Within ML-r²SCAN+rVV10, 68.6ZnO-16.3In2O3-15.1WO3 glass (mol%) (remark: a learned potential made the glass) is found to have a Young's modulus E of 89 GPa.

Hf35Se43S22 glass was studied in ML-r²SCAN+rVV10 (remark: a learned potential made the glass), where its Young's modulus E equals 56 GPa.

Within ML-r²SCAN+rVV10, amorphous Te84Hf16 oxide (remark: a learned potential made the glass) is found to have a Young's modulus E of 51.6 GPa.

non-crystalline Ni65B25Zr10 was studied in ML-r²SCAN (remark: a learned potential made the glass; the modulus is about 15% above a fully relaxed glass's), where its Young's modulus E equals 147 GPa.

Sb47La40S13 glass was studied in ML-r²SCAN+rVV10 (remark: a learned potential made the glass), where its Young's modulus E equals 46.6 GPa.

Within ML-r²SCAN+rVV10, amorphous Si76Al14Ba10 oxide (remark: a learned potential made the glass) is found to have a Young's modulus E of 63 GPa.

Within ML-r²SCAN+rVV10, Sb26Ge21S53 glass (remark: a learned potential made the glass) is found to have a Young's modulus E of 23.0 GPa.

Within ML-r²SCAN+rVV10, 34.2Lu2O3-55HfO2-10.7TiO2 glass (mol%) (remark: a learned potential made the glass) is found to have a Young's modulus E of 131 GPa.

Ge48As32Te20 glass was studied in ML-r²SCAN+rVV10 (remark: a learned potential made the glass), where its Young's modulus E equals 42.0 GPa.

Within ML-r²SCAN+rVV10, Al0.8Ca0.14Si0.06O0.584N0.584 glass (remark: a learned potential made the glass) is found to have a Young's modulus E of 171 GPa.

Within ML-r²SCAN+rVV10, Ga37P63 glass (remark: a learned potential made the glass) is found to have a Young's modulus E of 74 GPa.

Within ML-r²SCAN+rVV10, Te38As21Se41 glass (remark: a learned potential made the glass) is found to have a Young's modulus E of 16.4 GPa.